- melt-quenched amorphous Si–Mg–O–N (25.1 at.% Si, 14.7 at.% Mg, 50.5 at.% O and 9.6 at.% N): ML-r2SCAN meta-GGA (remark: a learned potential made the glass) energy of formation (E_form) -2.58 eV/atom
- melt-quenched amorphous AsSbSe (atomic ratio As:Sb:Se = 18:10:72): ML-r2SCAN+D3 (remark: a learned potential made the glass) energy of formation (E_form) -0.02 eV/atom